At the ML-r²SCAN level, Ba6LaSc6IrSe18 (Pnma) shows a CBM effective mass of 1.6 m0.
According to ML-HSE06 with spin–orbit coupling, the junction between Si1−xGex (x = 0.375) and Al0.4375Ga0.5625P0.1875Sb0.8125 (substrate: Si0.5Ge0.5(001)) (remark: this method failed a lab check) has a CBO (Al0.4375Ga0.5625P0.1875Sb0.8125 relative to Si0.625Ge0.375) of 0.1 eV.